Output of a DFT surrogate for known or invented materials (not simulated directly).

[ML-r2SCAN+U] PbPoO3 (space group P21/c, No. 14): hole mass = 2.06 m_e
[ML-r2SCAN] K3LiCr2O8 (space group P-3m1, No. 164): hole mass = 4.7 m_e
[ML-r2SCAN+rVV10] Li2HgSnTe4 (space group I-4, No. 82): hole mass = 0.65 m_e
[ML-r2SCAN] K2HPO4·H2O (space group P-1, No. 2): hole mass = 21.6 m_e